glassy B22Fe55Ta23 / ML-DFT (r2SCAN) (remark: a learned potential made the glass) / energy of formation: 0.0 eV atom⁻¹
Ge12Sb10Se78 glass / ML-r²SCAN+rVV10 (remark: a learned potential made the glass) / energy of formation: -0.1 eV atom⁻¹
Ta0.49Si0.38Ti0.13O2.245 glass / ML-r²SCAN+rVV10 (remark: a learned potential made the glass) / energy of formation: -3.0 eV atom⁻¹
Al0.63Y0.28Si0.09OxNy glass (N/(N+O) = 0.55) / ML-r²SCAN+rVV10 (remark: a learned potential made the glass) / energy of formation: -2.3 eV atom⁻¹
glassy Mo12Ni74Ti14 / ML-DFT (r2SCAN) (remark: a learned potential made the glass) / energy of formation: -0.1 eV atom⁻¹
amorphous Sb47S24Si29 / ML-r²SCAN+rVV10 (remark: a learned potential made the glass) / energy of formation: -0.1 eV atom⁻¹
amorphous Ge39Se32Te29 / ML-r²SCAN+rVV10 (remark: a learned potential made the glass) / energy of formation: -0.1 eV atom⁻¹
Si0.5In0.17Ge0.17Mg0.16O1.755 glass / ML-r²SCAN+rVV10 (remark: a learned potential made the glass) / energy of formation: -2.5 eV atom⁻¹
amorphous Si41Al31Hf22La6 oxide / ML-r²SCAN+rVV10 (remark: a learned potential made the glass) / energy of formation: -3.2 eV atom⁻¹
B0.68Ca0.32O1.34 glass / ML-r²SCAN+rVV10 (remark: a learned potential made the glass) / energy of formation: -2.8 eV atom⁻¹
As19Ge49Se26Te6 glass / ML-r²SCAN+rVV10 (remark: a learned potential made the glass) / energy of formation: 0.0 eV atom⁻¹
glassy Ga5Ge13Sr78W4 / ML-r²SCAN+rVV10 (remark: a learned potential made the glass) / energy of formation: -0.1 eV atom⁻¹
amorphous Ni73Ge15Al12 oxide / ML-r²SCAN+rVV10 (remark: a learned potential made the glass) / energy of formation: -1.8 eV atom⁻¹
amorphous Al41Si27Sn23Hf9 oxide / ML-r²SCAN+rVV10 (remark: a learned potential made the glass) / energy of formation: -2.8 eV atom⁻¹
amorphous Si47Al42P11 oxide / ML-r²SCAN+rVV10 (remark: a learned potential made the glass) / energy of formation: -3.0 eV atom⁻¹
In0.73Sn0.21Si0.06O1.635 glass / ML-r²SCAN+rVV10 (remark: a learned potential made the glass) / energy of formation: -1.9 eV atom⁻¹